Estimated by a model fitted to DFT

{"compound": "monoclinic hafnium oxide", "space_group": "P21/c", "system": "H–P defect pair (H_{i}–P_{Hf})", "method": "ML-hybrid DFT (HSE06)", "remark": "shallow levels aren't counted", "transition level below conduction band (+2/0) [eV]": 2.34}